Ga2In2La3Sr [P4/mmm] by ML-r2SCAN => plasma frequency ω_p 3.37 eV